| crystal | theory | remark | static dielectric constant ε_0 |
|---|---|---|---|
| glassy (TiO₂)₀.₇₃₄(In₂O₃)₀.₂₆₆ | ML-DFT-r2SCAN | a learned potential made the glass | 24.0 |
| glassy Ge₁₄Te₃₂S₅₄ | ML-DFT-r2SCAN | a learned potential made the glass | 13.0 |